Surrogate-model predictions

Within ML-estimated r²SCAN+rVV10, t-HfO2(001) with a H-phase Ti2AlN(0001) overlayer (remark: this method failed a lab check: work of separation) is found to have a work of separation of 2.91 J/m². Within ML-estimated r²SCAN+rVV10, RuAl(110)/RhSi(110) (remark: this method has passed no lab check, and failed one on pairs that react) is found to have a work of separation of 3.59 J/m². Within ML-estimated r²SCAN+rVV10, Bi(0001)/CaTiO3(001) (remark: this method failed a lab check: a work of adhesion's change between two substrates) is found to have a work of separation of 0.35 J/m². marcasite-type OsSb2(110) with a cubic BP(110) overlayer was studied in ML-estimated r²SCAN+rVV10, where its work of separation equals 1.9 J/m².